Properties predicted by machine learning for possibly hypothetical materials

Au3Pt4Ni (P4/mmm)
functional: ML-DFT (r2SCAN)
ratio of absorption cross-section to particle volume for a small sphere suspended in water at wavelengths of 700 to 1350 nm: 3.18 μm²/μm³

Sc6Pd2In (Immm)
functional: ML-DFT (r2SCAN)
ratio of absorption cross-section to particle volume for a small sphere suspended in water at wavelengths of 700 to 1350 nm: 5.10 μm²/μm³

ordered Sr0.5Ca0.5MgGa2 (Amm2)
functional: ML-DFT (r2SCAN)
ratio of absorption cross-section to particle volume for a small sphere suspended in water at wavelengths of 700 to 1350 nm: 5.16 μm²/μm³

PtAgGa (Pnma)
functional: ML-DFT (r2SCAN)
ratio of absorption cross-section to particle volume for a small sphere suspended in water at wavelengths of 700 to 1350 nm: 4.07 μm²/μm³